B2Ca2Fe3LiO10(010) surface (space group Pbam, no. 55) / ML-r2SCAN+U / E_vac − E_VBM 5.13 eV
Rb8Ag8Bi7GaCl40 (space group P-1), (112) surface / ML-r²SCAN / E_vac − E_VBM 6.26 eV
FO7V3(100) surface (space group Pmmn, no. 59) / ML-r²SCAN / E_vac − E_VBM 8.69 eV
NaO3Sb(102) surface (space group Pnma, no. 62) / ML-r2SCAN+rVV10 / E_vac − E_VBM 6.39 eV
TbSb3S6 (space group Pmn21), (110) surface / ML-r²SCAN (remark: 4f levels left out) / E_vac − E_VBM 5.79 eV
As4Si2Sr3(001) surface (space group C2/c, no. 15) / ML-r2SCAN+rVV10 / E_vac − E_VBM 4.29 eV
Cs2UNp2S6 (space group Pmna), (111) surface / ML-r²SCAN / E_vac − E_VBM 3.04 eV
O4Rb2SiSr(110) surface (space group P213, no. 198) / ML-r²SCAN / E_vac − E_VBM 3.62 eV